Within ML-r2SCAN+rVV10, the (130) surface of Ag2 Pt1 [Cmcm] is found to have a workfunction of 4.83 eV.